Task: estimate the ML-r2SCAN+rVV10 result for Sb and Ga on each other's sites in CdGaSbS in #160 (charge: 0).
Answer: formation energy of a pair of neighbouring anti-site defects 2.17 eV

Task: estimate the ML-r2SCAN result for chromium copper germanide (CrCu₃Ge₂) in #12.
Answer: free-carrier plasma frequency 3.11 eV

Task: estimate the ML-r2SCAN+rVV10 result for glassy hafnium zirconium magnesium oxide (Zr/(Hf+Zr+Mg) = 0.39, Mg/(Hf+Zr+Mg) = 0.12) (remark: a learned potential made the glass).
Answer: mass density ρ_m 7.37 g/cm^3

Q: What does ML-r2SCAN give for Cu₂NiSiS₄ in #121?
A: The shear modulus is 36.0 GPa.